Surrogate-model predictions

Compound  Case  Method  Result
quartz-type GeO2  O-site Ga with an adjacent O vacancy with charge +1  ML-r2SCAN  kinetic barrier to long-range diffusion 3.09 eV
SiC  +1 state of N_Si–V_Si pair, 3C  ML-r2SCAN  migration barrier 6.7 eV